ML estimates for possibly hypothetical materials.

Calculations on Cd3In8Sn3N14 (P21) with ML-r2SCAN+rVV10 yield a formation energy from the elements of -0.06 eV per atom.

Calculations on VSi₂Sn₂C (P6₃mc, #186) with ML-DFT (r2SCAN) yield a formation energy from the elements of 0.03 eV per atom.

With ML-HSE06+D3, we obtain for CdZnCl4 (P-42m) a formation energy from the elements of -1.29 eV per atom.

Calculations on Hf₆Zr₁₃In₉Ga₆ (Cmmm, #65) with ML-DFT (r2SCAN) yield a formation energy from the elements of -0.46 eV per atom.